To the reader: each result here is what a machine-learned model estimates the named functional would give, not a calculation or measurement. Some random noise has been added.

Result for a complex of one vacancy and three Se and one S on adjoining lattice sites in diamond-cubic Ge (Fd-3m), estimated HSE06 level, full dissociation energy (cost of separating the cluster into a vacancy and individual dopants, all neutral): 8.4 eV.
If estimated HSE06 is used for interstitial Li next to interstitial Ru in zinc-blende SiGe (F-43m, an ordered alloy), the resulting pairing energy (neutral pair from neutral constituents, positive if bound) is 0.8 eV.
For La on Si's site next to interstitial Cr in diamond cubic Si (Fd-3m), the binding energy E$_{b}$ (isolated defects minus complex) for neutral defects at the estimated HSE06 level of theory is 2.5 eV.
The estimated HSE06 value of the sequential binding energy (energy with which the preformed neutral cluster holds one further neutral interstitial) for the defect in diamond cubic Si (Fd-3m) made by adding interstitial aluminum to the Ga3V complex is about 3.4 eV.
Estimated HSE06 | Ba on Ge's site next to F on Ge's site in diamond-cubic Ge (Fd-3m) | pair binding energy (positive means attraction) for neutral pair from neutral constituents | about 3.6 eV
Turning to a nearest-neighbor Cr_Si–H_i pair in zincblende Si0.5Ge0.5 (an ordered alloy), the estimated HSE06 complex binding energy (neutral pair from neutral constituents, energy cost of separating the pair) amounts to 2.2 eV.
If you need the E_bind (neutral pair from neutral constituents, positive means attraction) for v_Si–Na_Ge in zinc-blende Si0.5Ge0.5 (chemically ordered alloy), estimated HSE06 gives 3.1 eV.
[estimated HSE06] The binding energy Eb (neutral defects, positive means attraction) for a nearest-neighbor Fᵢ–W_Ge pair in diamond-cubic Ge (Fd-3m, No. 227) is about 1.10 eV.
The short answer is that the estimated HSE06 binding energy (positive if they attract) (between neutral defects) for Hf on Si's site next to interstitial F in diamond cubic Si (Fd-3m) is 1.32 eV.
For interstitial boron added to the SiV cluster in diamond-cubic Ge (Fd-3m), estimated HSE06 gives the attachment energy (one extra neutral interstitial joining a neutral cluster, positive if bound) as about 6.1 eV.
Estimated complex binding energy (isolated defects minus complex) for neutral defects for the complex formed by Ta at a substitutional site and Pt in an interstitial position in diamond cubic Si (Fd3̄m, #227) (estimated HSE06): 2.8 eV.
For the B_i defect attached to the TeV complex in diamond cubic Si (Fd-3m), we find the estimated HSE06 trap binding energy (last interstitial only, all species neutral, positive if trapped) to be 5.65 eV.
With the estimated HSE06 functional, the binding energy E_b (neutral pair from neutral constituents, positive means attraction) for substitutional Br on the Ge site complexed with substitutional Ta on the Ge site (BrGe–TaGe) in zinc blende SiGe (F-43m, #216, an ordered alloy) works out to 1.0 eV.
The total neutral-cluster binding energy that estimated HSE06 assigns to a single Bi2B2V defect in Si is 5.5 eV.
